MgZnOS in P63mc / ML-HSE06 with spin-orbit coupling where it matters, over all directions / mean electron effective mass: 0.26 m_e
KPaAs2 in R-3m / ML-r²SCAN+rVV10 / mean electron effective mass: 9 m_e
Au2CdSeS3 in P1 / ML-r2SCAN / mean electron effective mass: 0.5 m_e
ZnMg3CsAs3 in Pmm2 / ML-r²SCAN+rVV10 / mean electron effective mass: 0.3 m_e